Machine-learning estimates, not calculations

Calculations on TiW(110) [bcc (110)] on a Pt5Se4(001) substrate with ML-estimated r²SCAN+rVV10 yield an ideal work of separation (W_sep) of 3.7 J/m^2.
With ML-estimated r²SCAN+rVV10, we obtain for Co2AlSi2(01-11) on a BeTe(110) substrate (remark: this method failed a lab check: work of separation) an ideal work of separation (W_sep) of 0.9 J/m^2.
Calculations on ZrSi2(001) on a HfSi2(010) substrate with ML-estimated r²SCAN+rVV10 yield an ideal work of separation (W_sep) of 3 J/m^2.
With ML-estimated r²SCAN+rVV10, we obtain for ZrB2(10-11) on a Lu2SiO5(20-1) substrate (remark: this method failed a lab check: work of separation) an ideal work of separation (W_sep) of 1.4 J/m^2.